Learned estimates of DFT results for materials that may not exist

[ML-HSE06 hybrid DFT] C16H6O8Zr2 [C2/m], H vacancy (remark: further charges may be stable): transition level above valence band (0/-1) = 3.00 eV
[ML-r2SCAN+rVV10 with HSE06 band edges] strontium selenide (SrSe) [Fm-3m, #225], substitutional phosphorus on the selenium site (remark: further charges may be stable): transition level above valence band (0/-1) = 1.27 eV
[ML-r2SCAN with HSE06 band edges] strontium cobalt tantalum oxide (Sr2CoTaO6) [Fm-3m, #225], substitutional nitrogen on the oxygen site (remark: further charges may be stable): transition level above valence band (0/-1) = 2.03 eV
[ML-r2SCAN with HSE06 band edges] cesium tantalum oxide (CsTaO3) [C2/m, #12], substitutional tungsten on the tantalum site (remark: further charges may be stable): transition level above valence band (0/-1) = 4.82 eV
[ML-DD-RSH-CAM] CuNiAsS3 [P2_12_12_1, #19], copper-site vacancy (remark: further charges may be stable): transition level above valence band (0/-1) = 0.05 eV
[ML-r2SCAN with HSE06 band edges] Ag2ZnSiS4 [Pmn2_1, #31], substitutional aluminum on the silicon site (remark: further charges may be stable): transition level above valence band (0/-1) = 0.23 eV
[ML-HSE06 hybrid DFT] cesium copper niobium telluride (CsCu2NbTe4) [C2, #5], copper-site vacancy (remark: further charges may be stable): transition level above valence band (0/-1) = 0.14 eV
[ML-r2SCAN with HSE06 band edges] calcium molybdenum oxide (CaMoO4) [I4_1/a, #88], substitutional nitrogen on the oxygen site (remark: further charges may be stable): transition level above valence band (0/-1) = 2.24 eV
[ML-HSE06 hybrid DFT] Cd2ZnSe3 [Imm2], Li on Zn's site (remark: further charges may be stable): transition level above valence band (0/-1) = 0.03 eV
[ML-r2SCAN with HSE06 band edges] mercury beryllium telluride (HgBe2Te3) [Fdd2, #43], substitutional bismuth on the tellurium site (remark: further charges may be stable): transition level above valence band (0/-1) = 0.53 eV
[ML-r2SCAN with HSE06 band edges] AgMgAuHfO4 [Pmma, #51], substitutional aluminum on the hafnium site (remark: further charges may be stable): transition level above valence band (0/-1) = 0.28 eV
[ML-r2SCAN with HSE06 band edges] BaZn2(PO4)2 [P2_1/c, #14], substitutional lithium on the zinc site (remark: further charges may be stable): transition level above valence band (0/-1) = 1.87 eV
[ML-DD-RSH-CAM] strontium calcium oxide (SrCaO2) [I4_1/amd, #141], substitutional lithium on the strontium site (remark: further charges may be stable): transition level above valence band (0/-1) = 1.93 eV
[ML-HSE06 hybrid DFT] hafnium tin oxide (HfSnO4) [Cmmm, #65], substitutional aluminum on the hafnium site (remark: further charges may be stable): transition level above valence band (0/-1) = 0.71 eV
[ML-HSE06 hybrid DFT] Ba3Cd3Sn4Ge2Se12 [P4mm], K on Ba's site (remark: further charges may be stable): transition level above valence band (0/-1) = 0.00 eV
[ML-r2SCAN+rVV10 with HSE06 band edges] Mg2Zn3Cd4Te4Se3S2 [R3, #146], substitutional lithium on the cadmium site (remark: further charges may be stable): transition level above valence band (0/-1) = 0.21 eV